Estimates from a network trained on simulations for possibly hypothetical materials (not first-principles results):

Crystal; Symmetry; Functional; Remark; Result
In4Re5Bi2Sb2Ru5; Cm; ML-r²SCAN; -; Fermi-level spin polarization magnitude 3.1 %
ReAu3Zr5; P63/mcm; ML-r²SCAN; -; interband contribution to ε_2 at 1 eV 40.1
Ir(001) on K-ended KMgF3(001) (cubic perovskite structure); -; ML-r²SCAN+rVV10; this method failed a lab check; work of adhesion (limited to the metal's work of cohesion) 0.386 J m⁻²
BaCo2GeP; R3m; ML-r²SCAN; -; V/N 18.2 Å³ per atom